Estimated by a model fitted to DFT

Task: estimate the estimated r2SCAN+rVV10 result for a film of OsP2(101) (Pnnm) on K2MgH4(001) (I4/mmm).
Answer: work of separation (WoS) 0.61 J/m2

Q: What does estimated r2SCAN+rVV10 give for a film of Si3N4(10-10) (P31c) on Sr2ZnN2(001) (I4/mmm)?
A: The work of separation (WoS) is 2.33 J/m2.

Task: estimate the estimated r2SCAN+rVV10 result for a film of CrB4(101) (Pnnm) on TmMg(100) (Pm-3m).
Answer: work of separation (WoS) 3.99 J/m2

Q: What does estimated r2SCAN+rVV10 give for a film of SrSn2As2(0001) (R-3m) on LaRu2(111) (Fd-3m)?
A: The work of separation (WoS) is 1.48 J/m2.

Task: estimate the estimated r2SCAN+rVV10 result for P4/mmm MnIr(112) on P63/mmc Ti(10-11).
Answer: work of separation (WoS) 5.04 J/m2

Task: estimate the estimated r2SCAN+rVV10 result for a film of TbTe(100) (Fm-3m) on HfIr3(100) (Pm-3m).
Answer: work of separation (WoS) 3.04 J/m2

Q: What does estimated r2SCAN+rVV10 give for a film of Nb3B2(111) (P4/mbm) on Au(110) (Fm-3m)?
A: The work of separation (WoS) is 3.57 J/m2.

Task: estimate the estimated r2SCAN+rVV10 result for a film of TiS2(0001) (P-3m1) on BaZrN2(001) (P4/nmm).
Answer: work of separation (WoS) 0.98 J/m2